Estimates for ideal, clean interfaces

Within ML-estimated r2SCAN+rVV10, a NaTl-type LiGa(111)/hexagonal Ru₇B₃(0001) junction is found to have a work per unit area to separate the interface into two free surfaces of 3.29 J/m2.
Within ML-estimated r2SCAN+rVV10, Im-3m Na(100) on F-43m NiMnSb(100) is found to have a work per unit area to separate the interface into two free surfaces of 1.52 J/m2.
the Al₃Sc(111)–orthorhombic perovskite-type YAlO₃(010) interface was studied in ML-estimated r2SCAN+rVV10 (remark: this method failed a lab check: a work of adhesion's change between two substrates), where its reversible work per unit area to separate the interface into two free surfaces equals 2.13 J/m2.
a tetragonal W₅Si₃(110)/monoclinic MgV₂O₆(001) junction was studied in ML-estimated r2SCAN+rVV10 (remark: this method failed a lab check: work of separation), where its work per unit area to separate the interface into two free surfaces equals 2.12 J/m2.
Within ML-estimated r2SCAN+rVV10, a hexagonal Ti₅Si₃(0001)/orthorhombic TiSi(001) junction is found to have a work per unit area to separate the interface into two free surfaces of 3.56 J/m2.
Within ML-estimated r2SCAN+rVV10, the Pb(111)–rock salt-type VN(001) interface (remark: this method has passed no lab check, and failed one on pairs that react) is found to have a reversible work per unit area to separate the interface into two free surfaces of 0.89 J/m2.
P63/mmc Zr(10-10) on P63/mmc Ti(0001) was studied in ML-estimated r2SCAN+rVV10, where its work per unit area to separate the interface into two free surfaces equals 3.85 J/m2.
Within ML-estimated r2SCAN+rVV10, a hexagonal YCu₅(101̄0)/hexagonal Hf(101̄1) junction is found to have a work per unit area to separate the interface into two free surfaces of 3.4 J/m2.
an orthorhombic ScGe(111)/cubic C(110) junction was studied in ML-estimated r2SCAN+rVV10 (remark: this method failed a lab check: work of separation), where its work per unit area to separate the interface into two free surfaces equals 2.87 J/m2.
Within ML-estimated r2SCAN+rVV10, a CaCu5-type YCo₅(112̄1)/orthorhombic CaBr₂(010) junction (remark: this method failed a lab check: work of separation) is found to have a work per unit area to separate the interface into two free surfaces of 0.73 J/m2.
Pm-3m HoRh(110) on Pm-3m SrHg(111) was studied in ML-estimated r2SCAN+rVV10, where its work per unit area to separate the interface into two free surfaces equals 1.79 J/m2.
Within ML-estimated r2SCAN+rVV10, an orthorhombic CsS(010)/hexagonal Li₃As(101̄0) junction is found to have a work per unit area to separate the interface into two free surfaces of 0.35 J/m2.
a hexagonal Ti₂GaC(0001)/hexagonal SrIn₂P₂(0001) junction was studied in ML-estimated r2SCAN+rVV10 (remark: this method failed a lab check: work of separation), where its work per unit area to separate the interface into two free surfaces equals 3.14 J/m2.
Within ML-estimated r2SCAN+rVV10, Fm-3m Ir2P(100) on Fm-3m Co2MnSi(211) is found to have a work per unit area to separate the interface into two free surfaces of 4.79 J/m2.
Fd-3m Fe3O4(111) on Pm-3m Pd3Sn(111) was studied in ML-estimated r2SCAN+rVV10, where its work per unit area to separate the interface into two free surfaces equals 1.95 J/m2.
an orthorhombic Cu₂SnTe₃(010)/orthorhombic LaOS(201) junction was studied in ML-estimated r2SCAN+rVV10 (remark: this method failed a lab check: work of separation), where its work per unit area to separate the interface into two free surfaces equals 0.46 J/m2.
Within ML-estimated r2SCAN+rVV10, an orthorhombic ZrPtGe(001)/hexagonal Pt₂Si₃(0001) junction is found to have a work per unit area to separate the interface into two free surfaces of 3.3 J/m2.
P3221 SiO2(10-10) on C2/c Nb2O5(001) was studied in ML-estimated r2SCAN+rVV10, where its work per unit area to separate the interface into two free surfaces equals 2.1 J/m2.
Zn(0001) on KCl(110) (rock salt structure) was studied in ML-estimated r2SCAN+rVV10 (remark: this method failed a lab check: a work of adhesion's change between two substrates), where its reversible work per unit area to separate the interface into two free surfaces equals 0.37 J/m2.
Within ML-estimated r2SCAN+rVV10, Pm-3m CoGa(110) on P3221 SiO2(01-11) (remark: this method failed a lab check: work of separation) is found to have a work per unit area to separate the interface into two free surfaces of 1.45 J/m2.
a trigonal SnS₂(0001)/cubic Li₃Sb(111) junction was studied in ML-estimated r2SCAN+rVV10, where its work per unit area to separate the interface into two free surfaces equals 0.68 J/m2.
Within ML-estimated r2SCAN+rVV10, an orthorhombic CaTi₂O₄(001)/CaCu5-type ThIr₅(112̄1) junction is found to have a work per unit area to separate the interface into two free surfaces of 2.75 J/m2.
a PbFCl-type BaHBr(001)/perovskite GdGaO₃(100) junction was studied in ML-estimated r2SCAN+rVV10, where its work per unit area to separate the interface into two free surfaces equals 0.39 J/m2.
Within ML-estimated r2SCAN+rVV10, Fm-3m Co2FeSi(110) on P21212 Pd7Se4(100) is found to have a work per unit area to separate the interface into two free surfaces of 2.79 J/m2.
a tetragonal TiAl(001)/tetragonal AgAlS₂(101) junction was studied in ML-estimated r2SCAN+rVV10 (remark: this method failed a lab check: work of separation), where its work per unit area to separate the interface into two free surfaces equals 3.05 J/m2.
Within ML-estimated r2SCAN+rVV10, a cubic GaSb(110)/cubic TiCoSb(110) junction is found to have a work per unit area to separate the interface into two free surfaces of 2.43 J/m2.
Within ML-estimated r2SCAN+rVV10, a C40 TaGe₂(101̄0)/tetragonal Sr₄As₂O(001) junction (remark: this method failed a lab check: work of separation) is found to have a work per unit area to separate the interface into two free surfaces of 1.62 J/m2.
Within ML-estimated r2SCAN+rVV10, a fcc Ni(110)/Chevrel-phase Mo₃Te₄(011̄2) junction is found to have a work per unit area to separate the interface into two free surfaces of 1.66 J/m2.
Within ML-estimated r2SCAN+rVV10, an orthorhombic TiSi(210)/hexagonal Co(101̄0) junction is found to have a work per unit area to separate the interface into two free surfaces of 3.73 J/m2.
the La(001)–FeSi-type RhSi(110) interface was studied in ML-estimated r2SCAN+rVV10 (remark: this method has passed no lab check, and failed one on pairs that react), where its reversible work per unit area to separate the interface into two free surfaces equals 2.95 J/m2.
Within ML-estimated r2SCAN+rVV10, I4/mmm NbPd3(001) on Im-3m Nb(110) is found to have a work per unit area to separate the interface into two free surfaces of 5.05 J/m2.
Fm-3m Ca(100) on P-3m1 La2O2S(01-11) was studied in ML-estimated r2SCAN+rVV10 (remark: this method failed a lab check: work of separation), where its work per unit area to separate the interface into two free surfaces equals 1.05 J/m2.